To the reader: each result here is what a machine-learned model estimates the named functional would give, not a calculation or measurement. Some random noise has been added.

In this work, the complex binding energy for neutral pair from neutral constituents (positive if bound) for the Bi–N complex (Bi_Ti–N_i) in antiferrodistortive strontium titanate at the surrogate HSE level is about 2.9 eV.
For F on Ge's site next to interstitial Ag in diamond-cubic Ge (Fd-3m), we find the surrogate HSE binding energy (positive if they attract) (between neutral defects) to be 2.41 eV.
Note that the surrogate HSE pairing energy (positive means attraction) for neutral pair from neutral constituents for the Nb-F pair (Nb_i–F_i) in diamond cubic silicon (Fd-3m) is about 0.9 eV.
For Re on Ge's site next to Y on Si's site in zinc-blende SiGe (F-43m, an ordered alloy), the binding energy E<sub>b</sub> (neutral defects, isolated defects minus complex) at the surrogate HSE level of theory is 2.1 eV.
As for the copper(111)/yttrium hexaboride (111) (calcium hexaboride type) interface with nitrogen at 1/4 monolayer coverage (remark: not checked against measurements), the relaxed separation work with surrogate r²SCAN comes out at 1.4 J m-2.
Surrogate r²SCAN+rVV10 puts the relaxed separation work (lower of the values for leaving the impurity on the film or on the substrate) for calcium oxide (001) (rock salt type) coated with copper(111), with fluorine at a dose of 1.3e15 cm^-2 at the boundary (remark: this method failed a lab check: a work of adhesion's change between two substrates) at about 1.4 J m-2.
